{"compound": "Hf2Ni9Sn", "space_group": "P-3m1", "method": "ML-DFT-r2SCAN", "shear modulus of elasticity [GPa]": 90}
{"compound": "Fm-3m Ag(100) on R-3c IrF3(01-12)", "method": "ML-r2SCAN+rVV10 with HSE06 band edges", "remark": "this method failed a lab check", "n-SBH [eV]": 2.2}